Estimates for ideal, clean interfaces

Compound & Functional & Remark & Work of separation [J/m2] \\
\hline
cubic GaSb(110) covered by NaCl-type HgPo(110) & ML-r2SCAN+rVV10 & this method failed a lab check: work of separation & 1 \\